These calculated values have been blurred a little, so none is exact

Crystal, Space group, Case, Theory, Migration barrier (in all three dimensions) [eV]
GaAs, F-43m, "diffusing Li interstitials in the +1 charge state, zinc-blende", approximate r2SCAN, 0.43